To the reader: each result here is what a machine-learned model estimates the named functional would give, not a calculation or measurement. Some random noise has been added.

Going by ML-r²SCAN+rVV10, the interfacial work of separation for the indium(101)/lanthanum oxyorthosilicate (-101) (X1 oxyorthosilicate structure) boundary decorated with O at an areal density of 9.0 nm^-2 (remark: this method failed a lab check: a work of adhesion's change between two substrates) should be about 0.98 J m-2.
In the ML-HSE06 hybrid DFT description of a complex of a Si-site vacancy and the Mn interstitial in zinc-blende Si0.5Ge0.5 (F-43m, no. 216, an ordered alloy), the binding energy (positive if they attract) (between neutral defects) is 2.59 eV.
With the ML-HSE06 hybrid DFT functional, the Eb for neutral pair from neutral constituents (positive = bound) for ruthenium at an interstitial site next to hydrogen replacing oxygen in hafnon (hafnium silicate) works out to 3.80 eV.
Within ML-r2SCAN meta-GGA, the segregation energy (negative when the best interface site is more stable than a site inside the semiconductor) for a single Se atom replacing Si at the plane of contact between scandium dodecaboride and silicon(100) (remark: an idealized interface) comes to about -2.2 eV.
This section concerns the Ru interstitial at the boundary between germanium(100) and a film of cobalt monosilicide (remark: an idealized interface), whose bulk-to-interface segregation energy in ML-r2SCAN meta-GGA is -2.7 eV.
